Formula, Symmetry, System, Functional, Remark, (-/0) CTL above the VBM [eV]
AgS₃Sb, R3̄, As_S defect, ML-r2SCAN+rVV10 with HSE06 band edges, further charges may be stable, 0.7
Fe₂MgO₃, P4₁2₁2, V_Fe defect, ML-r2SCAN with HSE06 band edges, further charges may be stable, 1.1
LiInTe2, I-42d, Te on In's site, ML-r2SCAN+rVV10 with HSE06 band edges, further charges may be stable, 1.2
AlAs₃Ca₃, P6₃/m, Be_As defect, ML-HSE06 hybrid DFT, further charges may be stable, 0.8
O₂Te, P2₁2₁2₁, Sb_Te defect, ML-r2SCAN with HSE06 band edges, further charges may be stable, 1.2
Ga₅Lu₃O₁₂ garnet, -, Y_Lu defect, ML-r2SCAN with HSE06 band edges, further charges may be stable, 5.6
Nd(NH2SO3)3·2H2O, P-1, Nd on H's site, ML-HSE06 hybrid DFT, further charges may be stable; 4f levels left out, 6.0
N₇P₃Sc₂, P4̄2₁m, Nᵢ defect, ML-r2SCAN with HSE06 band edges, further charges may be stable, 2.3
AsBePSi, I2₁2₁2₁, Al_Si defect, ML-HSE06 hybrid DFT, further charges may be stable, 0.1
Ba₂O₄Ti, P2₁/c, N_O defect, ML-HSE06 hybrid DFT, further charges may be stable, 2.6
ordered SiTe₁.₂₅Se₀.₇₅, I4̄, Li_Si defect, ML-r2SCAN+rVV10 with HSE06 band edges, further charges may be stable, 0.9
ordered Mg₀.₇₅Hg₀.₂₅Se, P4̄3m, Co_Mg defect, ML-r2SCAN+rVV10 with HSE06 band edges, further charges may be stable, 2.5
Ba6SrZr(GaO3)6, R-3, Ba vacancy, ML-DD-RSH-CAM, further charges may be stable, 2.2
K₂SiTe₅, I4/mcm, Ba_K defect, ML-HSE06 hybrid DFT, further charges may be stable, 1.2
grossular (Al₂Ca₃O₁₂Si₃), -, Ti_Ca defect, ML-r2SCAN with HSE06 band edges, further charges may be stable, 6.8
ordered ZnS₀.₅Se₀.₅, C2, N_Se defect, ML-HSE06 hybrid DFT, further charges may be stable, 0.1